- RaPd2P4 (space group I4/mmm): ML-r2SCAN bulk modulus (K) 94 GPa
- VZr2HfTe4Se4 (space group Amm2, orthorhombic): ML-r2SCAN+rVV10 interband contribution to ε_2 at 1.25 eV 10.0
- Ca4Al2Si2O11 (space group C2), N on O's site: ML-r2SCAN with HSE06 band edges (remark: further charges may be stable) acceptor level (0/-) below E_c 4.83 eV
- Pd6Sc6Sr7O28 (space group P3_221, trigonal): ML-r2SCAN rate of change of the band gap with pressure 9 meV/GPa
- La2SnCl2 (space group P-3m1): ML-r2SCAN+SOC valence-band spin-splitting coefficient α 0.0000 eV Å
- ZnCO2(010) surface (space group P2_1/c, monoclinic): ML-r2SCAN+rVV10 estimated band gap energy at the crystal face 3.38 eV
- Ba8Te3Se4S (space group Fmm2, orthorhombic): ML-r2SCAN+rVV10 shifted to the HSE06 gap refractive index at a wavelength of 589 nm 2.42
- Ga3Au6Sr2 (space group R-3c, rhombohedral): ML-r2SCAN smallest principal plasma frequency 2.87 eV